# A fitted model's guesses for known or invented materials (not simulated directly)

With ML-r2SCAN, we obtain for BaSrPtZn (R3m) an energy of formation of -0.61 eV per atom.

Calculations on LiZn2GaO4 (I4/mmm) with ML-r2SCAN yield an energy of formation of -1.80 eV per atom.

With ML-r2SCAN, we obtain for MgTaRh2 (P4/mmm) an energy of formation of -0.58 eV per atom.

With ML-r2SCAN, we obtain for Sr7Pt8Au2C3 (Pmma) an energy of formation of -0.69 eV per atom.

Calculations on YCuF4 (P4/nbm) with ML-r2SCAN yield an energy of formation of -3.29 eV per atom.

Calculations on C6H4BO2Cl (C2/c) with ML-r2SCAN+rVV10 yield an energy of formation of -0.47 eV per atom.

Calculations on YRh3 (Pm-3m) with ML-r2SCAN yield an energy of formation of -0.52 eV per atom.

Calculations on ScTa3In4Rh4 (P4/mcc) with ML-r2SCAN yield an energy of formation of -0.46 eV per atom.